Surrogate-model predictions

[ML-estimated r2SCAN+rVV10] Pmn21 WTe2(001) on Pmmn Ag3Sn(001): interface separation energy = 0.61 J/m^2
[ML-estimated r2SCAN+rVV10] tetragonal ZrO₂(100) with a C49 ZrSi₂(010) overlayer (remark: this method failed a lab check: work of separation): interface separation energy = 1.78 J/m^2
[ML-estimated r2SCAN+rVV10] Pm-3m TiIr3(111) on P6/mmm ThNi2(0001): interface separation energy = 4.51 J/m^2
[ML-estimated r2SCAN+rVV10] hexagonal Nb₄AlC₃(0001) with a L10 MnPt(001) overlayer: interface separation energy = 4.41 J/m^2
[ML-estimated r2SCAN+rVV10] cubic NbRuSb(100) with a tetragonal AlInAs₂(100) [zincblende (110)] overlayer: interface separation energy = 1.55 J/m^2
[ML-estimated r2SCAN+rVV10] cubic InP(111)A with a hexagonal HfB₂(0001) overlayer (remark: this method failed a lab check: work of separation): interface separation energy = 3.16 J/m^2
[ML-estimated r2SCAN+rVV10] Fm-3m Ir(111) on Fm-3m KI(110) (remark: this method failed a lab check: work of separation): interface separation energy = 0.75 J/m^2
[ML-estimated r2SCAN+rVV10] L12 NbRh₃(110) with a bcc Mo(100) overlayer: interface separation energy = 5.15 J/m^2
[ML-estimated r2SCAN+rVV10] orthorhombic YGe(010) with a rock-salt ThP(100) overlayer: interface separation energy = 2.21 J/m^2
[ML-estimated r2SCAN+rVV10] Pbcn FeAl3Si2(100) on Fm-3m ZrO2(111) (remark: this method failed a lab check: work of separation): interface separation energy = 1.18 J/m^2
[ML-estimated r2SCAN+rVV10] rhombohedral RbLaSe₂(112̄0) with a rhombohedral LiCoO₂(0001) overlayer: interface separation energy = 1.01 J/m^2
[ML-estimated r2SCAN+rVV10] trigonal HfS₂(0001) with a tetragonal MoO₂(100) overlayer (remark: this method failed a lab check: work of separation): interface separation energy = 0.21 J/m^2
[ML-estimated r2SCAN+rVV10] monoclinic LaTaO₄(001) with a cubic ScPt₃(100) overlayer (remark: this method failed a lab check: work of separation): interface separation energy = 1.41 J/m^2
[ML-estimated r2SCAN+rVV10] Fm-3m SrTe(100) on R-3c GaBO3(10-11): interface separation energy = 1.05 J/m^2
[ML-estimated r2SCAN+rVV10] P-3m1 Ag2F(01-11) on P63/mmc Hf2S(0001): interface separation energy = 3.9 J/m^2
[ML-estimated r2SCAN+rVV10] P213 RhSi(110) on P213 ZrOS(110) (remark: this method failed a lab check: work of separation): interface separation energy = 1.29 J/m^2
[ML-estimated r2SCAN+rVV10] η′-Cu₆Sn₅(100) with an antiperovskite Ti₃InN(110) overlayer: interface separation energy = 3.31 J/m^2
[ML-estimated r2SCAN+rVV10] cubic Ar(111) with a hexagonal Nb₃S₄(101̄0) overlayer (remark: this method failed a lab check: work of separation): interface separation energy = 0.19 J/m^2
[ML-estimated r2SCAN+rVV10] AlB2-type YSi₂(112̄0) with an antifluorite Rh₂P(111) overlayer: interface separation energy = 2.95 J/m^2
[ML-estimated r2SCAN+rVV10] hexagonal ZnO(112̄0) with an orthorhombic Pd₃B(001) overlayer (remark: this method failed a lab check: work of separation): interface separation energy = 1.72 J/m^2
[ML-estimated r2SCAN+rVV10] Cu(111) on Li3PO4(110) (lithiophosphate structure) (remark: this method failed a lab check: a work of adhesion's change between two substrates): work of interfacial separation per unit area = 0.55 J/m^2
[ML-estimated r2SCAN+rVV10] cubic Na₂Se(111) with an orthorhombic V₃B₄(112) overlayer (remark: this method failed a lab check: work of separation): interface separation energy = 0.64 J/m^2
[ML-estimated r2SCAN+rVV10] orthorhombic Co₂Si(001) with a C15 NdPt₂(111) overlayer: interface separation energy = 3.54 J/m^2
[ML-estimated r2SCAN+rVV10] marcasite-type NiSb₂(101) with a cubic AuZn(100) overlayer: interface separation energy = 1.82 J/m^2
[ML-estimated r2SCAN+rVV10] orthorhombic NdGaO₃(100) with a cubic CoGa(110) overlayer (remark: this method failed a lab check: work of separation): interface separation energy = 1.38 J/m^2
[ML-estimated r2SCAN+rVV10] triclinic HfZrO₄(001) [baddeleyite (001)] with a bcc Ta(100) overlayer (remark: this method failed a lab check: work of separation): interface separation energy = 2.41 J/m^2
[ML-estimated r2SCAN+rVV10] Zr(0001) coating on V-ended V₃Si(111) (remark: this method has passed no lab check, and failed one on pairs that react): work of interfacial separation per unit area = 4.1 J/m^2
[ML-estimated r2SCAN+rVV10] rhombohedral Ga₂O₃(011̄2) with an orthorhombic Pd₇Se₄(100) overlayer (remark: this method failed a lab check: work of separation): interface separation energy = 1.16 J/m^2
[ML-estimated r2SCAN+rVV10] tetragonal AuI(001) with a trigonal Sb₂Te(0001) overlayer (remark: this method failed a lab check: work of separation): interface separation energy = 0.21 J/m^2
[ML-estimated r2SCAN+rVV10] I4/mmm La2BiO2(103) on P63/mmc Hf(10-11): interface separation energy = 2.28 J/m^2
[ML-estimated r2SCAN+rVV10] Fd-3m NdPt2(111) on F-43m CdTe(100) (remark: this method failed a lab check: work of separation): interface separation energy = 1.83 J/m^2
[ML-estimated r2SCAN+rVV10] rhombohedral NiTiO₃(0001) with a rhombohedral As(0001) overlayer (remark: this method failed a lab check: work of separation): interface separation energy = 0.68 J/m^2